Estimates for ideal, clean interfaces

With surrogate r2SCAN+rVV10, we obtain for the tetragonal Hf₃Te₂(001)/rhombohedral MgTiO₃(011̄2) interface (remark: this method failed a lab check: work of separation) a work of separation W_sep of 0.43 J/m^2.
Calculations on Fd-3m NdPt2(110) on Fm-3m Rh(110) with surrogate r2SCAN+rVV10 yield a work of separation W_sep of 4.25 J/m^2.
With surrogate r2SCAN+rVV10, we obtain for the tetragonal V₃S(100)/orthorhombic Ba₅Sb₄(100) interface (remark: this method failed a lab check: work of separation) a work of separation W_sep of 1.77 J/m^2.
Calculations on Fm-3m LiF(100) on C2/m PaOBr3(10-1) with surrogate r2SCAN+rVV10 yield a work of separation W_sep of 0.15 J/m^2.
Calculations on Fd-3m LaRh2(111) on P-31c Ti3O(10-10) with surrogate r2SCAN+rVV10 yield a work of separation W_sep of 3.15 J/m^2.
Calculations on the orthorhombic CdP₂(010)/orthorhombic TlF(100) interface with surrogate r2SCAN+rVV10 yield a work of separation W_sep of 0.33 J/m^2.
With surrogate r2SCAN+rVV10, we obtain for the cubic YPd₃(111)/cubic Ca(111) interface a work of separation W_sep of 2.21 J/m^2.
Calculations on the hexagonal WC(112̄0)/cubic YPt₃(111) interface with surrogate r2SCAN+rVV10 yield a work of separation W_sep of 4.74 J/m^2.